Output of a DFT surrogate for materials that may not exist (not calculations).

Crystal  Symmetry  Theory  Result
indium aluminum sulfide (In4AlS4)  I4/m  ML-DFT-r2SCAN  plasma frequency 2.9 eV
vanadium titanium phosphide (VTi3P2)  Pmc2_1  ML-DFT-r2SCAN  plasma frequency 2.0 eV
La2Mg6Ta2MoN4  Amm2  ML-DFT-r2SCAN  plasma frequency 2.8 eV
La-Pd-Al compound La2PdAl10  I4/mmm  ML-DFT-r2SCAN  plasma frequency 3.3 eV
Ag-Zr-Zn compound AgZr2Zn2  P4/mbm  ML-DFT-r2SCAN  plasma frequency 2.6 eV
YPd4ZnAl2  R-3m  ML-DFT-r2SCAN  plasma frequency 5.6 eV
Gd3CrSi2IrPt4  Pna2_1  ML-r2SCAN, from the Fermi surface  mean plasma frequency 2.0 eV
calcium iron nickel silicide (Ca2FeNiSi4)  Amm2  ML-DFT-r2SCAN  plasma frequency 2.7 eV
Pt-Tb-In compound Pt4TbIn  C2/m  ML-DFT-r2SCAN  plasma frequency 4.4 eV
hafnium beryllium carbide (Hf2BeC)  Cmcm  ML-DFT-r2SCAN  plasma frequency 3.6 eV
Sr-Ga-Cu-Rh compound Sr3Ga6Cu2Rh5  P4/mmm  ML-DFT-r2SCAN  plasma frequency 3.6 eV
MnFe2AgSb  P4/mmm  ML-DFT-r2SCAN  plasma frequency 3.8 eV